Machine-learning estimates, not calculations

We ran ML-predicted r²SCAN+rVV10 on CoGa3(100) (P4_2/mnm) on ZnTe(100) (F-43m) (remark: this method failed a lab check: work of separation) and found that its work of separation is 1.2 J/m².